Within an ML model of a dielectric-dependent hybrid with spin–orbit coupling, the junction between Na0.5K0.5TaO3 and K0.5Ag0.5Ta0.25Nb0.75O3, strained to SrTiO3 (001) (remark: this method failed a lab check) is found to have a hole barrier from the first layer into the second of -0.66 eV.